formula; symmetry; system; method; remark; result
orthorhombic Ti4Ta2O13; Ima2; vacant O site, defect formation energy minimized over growth conditions; ML-r2SCAN with HSE06 band edges; further charges may be stable; formation energy in the +2 charge state with the Fermi level at the valence band maximum -5.6 eV
trigonal Hf3Ni5TeP4; P312; -; ML-r2SCAN; -; elastic constant C33 237 GPa
orthorhombic NbSe5; Cmcm; -; ML-r2SCAN; -; ε_2^inter(3 eV) 6.8
cubic V4N; Pm-3m; -; ML-r2SCAN; -; ε_2^inter(0.75 eV) 42
cubic LaSe (100) grown on cubic KTaO3 (110), coincidence cell 2; -; -; ML-r2SCAN+rVV10; -; shortest interatomic distance across the interface 2.3 Å
monoclinic Ba2Hg2OSe2F2; P2_1; for T = 300 K; ML-r2SCAN; -; phonon frequency below which 50% of the heat is carried 26 cm^-1
orthorhombic Zn5CN2; C222; -; ML-r2SCAN+rVV10; -; elastic constant C44 34 GPa
tetragonal Fr2FeIF8; I4/mcm; -; ML-r2SCAN shifted to the HSE06 gap; -; ideal solar conversion efficiency of a 0.5 micron thick PV cell without phonon-assisted absorption 0 %
orthorhombic Sc3F6Ga5; Immm; -; ML-r2SCAN; -; Q_LSP (−ε′/ε″) at 633 nm 0.2
rhombohedral SbAuTe2; R-3m; -; ML-r2SCAN+rVV10; -; elastic constant C13 51 GPa
monoclinic Ag2HgSnTe3S; Cm; Mn-for-Hg substitution, defect formation energy minimized over growth conditions; ML-r2SCAN+rVV10 with HSE06 band edges; further charges may be stable; formation energy in the +1 charge state with the Fermi level at the valence band maximum 0.6 eV
SiTeS; C2/m; -; ML-r2SCAN+rVV10; -; predicted E_g^dir 1.7 eV